formula, space group, theory, result
Ba3CaCN4, P-4m2, ML-HSE06, predicted Eg 1.7 eV
Ba12Ti15Pd2Pt11, No. 10, ML-r2SCAN, E_form -0.6 eV per atom